ML-r²SCAN gives Fe2Ni6N5 [I4/mmm] a R(450 nm) of 49.6 %.
ML-r²SCAN gives La2Ir4AlSn3 [P-4m2] a R(450 nm) of 47.8 %.
ML-r²SCAN gives CaY8Al4 [I4/mmm] a R(450 nm) of 47.8 %.
ML-r²SCAN predicts that Hf12Ga4FeCo [P-62m] has a R(450 nm) of 49.0 %.
ML-r²SCAN predicts that VCo6Ru [P-3m1] has a R(450 nm) of 66.5 %.
ML-r²SCAN predicts that ZrLa6Al [Cmmm] has a R(450 nm) of 66.8 %.
ML-r²SCAN predicts that AlGaAg4PdRu4 [C2/m] has a R(450 nm) of 60.1 %.
ML-r²SCAN gives RhAg2Zn8 [C2/m] a R(450 nm) of 60.3 %.